Estimates, from a fitted model

Columns: ML-estimated hardness H [GPa]; ML-estimated modulus of compression [GPa]; ML-estimated atomic volume Ω [Å³]; ML-estimated coefficient of thermal conductivity [W/(m K)]; ML-estimated formation enthalpy [eV/atom]
Ta3Si 13.3 210 16.65 12.5 -0.35
HgCuAsS3 1.45 45 21.0 0.69 -0.24
Er2MgSn2 3.39 65 25.5 15.2 -0.67
Rb2Ge2O5 3.38 40 17.78 2.06 -2.04
Bi2P3S9 (P-1) 1.29 25 23.7 1.24 -0.32
Tm0.83Yb0.17BO3 (R-3c) 9.9 150 11.16 5.3 -3.43
Ti2Al0.9Sn0.1O 3.99 150 13.20 8.7 -1.62
Bi12O 0.415 40 31.8 7.0 -0.08